Estimates, from a fitted model

# ML-estimated highest phonon frequency [cm-1]; ML-estimated Debye temperature Θ_D [kelvins]; ML-estimated thermal conductivity [W/m·K]; ML-estimated average volume per atom [Å³]; ML-estimated ΔH_f [eV/atom]
AgGa₀.₂In₀.₈Se₂, 242 175 0.67 26.6 -0.47
NaAuC₂N₂, 2203 190 2.02 18.28 0.10
EuHO, 1148 309 3.27 14.32 -2.14
Mg₀.₉₉₄Cr₂.₆Al₀.₀₀₃O₃.₄₀₁, 587 607 6.9 10.13 -2.23
Sr₀.₀₅Ba₀.₉₅F₂, 277 284 4.46 19.64 -4.18
LuSCl, 317 208 3.94 25.5 -2.43
Pr₂Pt₂O₇, 652 412 4.98 12.84 -2.17